Machine-learning estimates, not calculations

At the estimated r2SCAN+rVV10 level, a film of cubic PbS(100) on orthorhombic MgB₄(001) shows a work of separation of 1.27 J/m².